In place of calculations or measurements, all entries below give a machine-learned model's estimate of what the named method would yield. Some random noise has been added.

The pairing energy (neutral pair from neutral constituents, positive = bound) that ML-DFT-HSE06 assigns to the complex formed by Mn on the Al site and Se on the O site in θ-Al2O3 (C2/m) is 0.6 eV.
The predicted relaxed work of separation (cost per unit area of detaching the film, with the impurity on the more favourable face) for In (101)/fluorite-type CeO₂ (111) with a sheet density of 4.5e14 B atoms per cm² between film and substrate (remark: this method failed a lab check: a work of adhesion's change between two substrates), using ML-r2SCAN+rVV10, is about 1.0 J m⁻².
In this work, the binding energy (positive if they attract) (between neutral defects) for a complex of a vanadium interstitial and a tellurium-on-carbon substitution in zinc-blende carborundum at the ML-DFT-HSE06 level is -0.9 eV.
If ML-DFT-HSE06 is used for Cu on Sc's site next to Re on Sc's site in cubic Sc2O3 (Ia-3), the resulting binding energy (positive if they attract) (between neutral defects) is about 1.6 eV.
Using ML-DFT-r2SCAN, we find that the film-substrate work of separation (including relaxation, with the impurity remaining on the surface where it is more stable) for Nb (110) on lithium niobate-type LiTaO₃ (10-10) with 10.7 H atoms per square nanometre between them (remark: not checked against measurements) is 0.9 J m⁻².
The predicted work of separation after relaxation for the AgMg (110)-on-Si-ended 312 MAX-type Ti₃SiC₂ (0001) interface carrying 7.8 N atoms per square nanometre (remark: this method has passed no lab check, and failed one on pairs that react), using ML-r2SCAN+rVV10, is about 1.4 J m⁻².
The table lists the ML-DFT-r2SCAN best-site segregation energy for Sc at an interstitial site at the interface between a-Y₂Zr₂O₇ and Si₃Ge (001) (remark: an idealized interface; a learned potential made the glass) as -2.5 eV.
Using ML-DFT-r2SCAN, we find that the interfacial segregation energy (energy at the preferred interface site, taking the semiconductor interior as zero) for a single Al interstitial at an interface site in the TiGa₃ (relaxed from COD 1533859)/Si (001) stack (remark: an idealized interface) is -1.75 eV.
Going by ML-DFT-HSE06, the binding energy (positive if they attract) (between neutral defects) for an Ag interstitial defect adjacent to a Mn interstitial defect in wurtzite ZnO should be about 1.0 eV.
Estimated binding energy for neutral defects (energy released on pairing) for H on O's site next to interstitial Hf in theta-Al2O3 (C2/m) (ML-DFT-HSE06): about 1.7 eV.
System: interstitial Mo next to interstitial Zr in diamond-cubic Ge (Fd-3m); functional: ML-DFT-HSE06; binding energy E_b for neutral pair from neutral constituents (energy cost of separating the pair): 1.93 eV.
ML-DFT-r2SCAN predicts the interfacial work of separation for an interface holding 6.6 atoms of N per square nanometre between RuAl (110) and orthorhombic perovskite-type YAlO₃ (100) (remark: not checked against measurements) to be about 1.1 J m⁻².
ML-DFT-r2SCAN best-site segregation energy (interface minus semiconductor interior) for a single N interstitial at the plane of contact between YIr and Si (001) (remark: an idealized interface): -2.63 eV.
For reference, the ML-DFT-HSE06 binding energy of the complex (neutral pair from neutral constituents, positive = bound) for the C_{i}–F_{i} center in α-germanium is about 1.9 eV.
In the case of rutile-type RuO₂ (101) covered first with Mg at 7.2 atoms per nm² and then with Au (111) (remark: this method has passed no lab check, and failed one on pairs that react), the relaxed interfacial work of separation from ML-r2SCAN+rVV10 is 1.7 J m⁻².
For the binding energy (positive if they attract) (between neutral defects) of a complex of Ni at an interstitial site and Na on a lattice site in diamond-cubic germanium (Fd-3m), ML-DFT-HSE06 yields 3.05 eV.
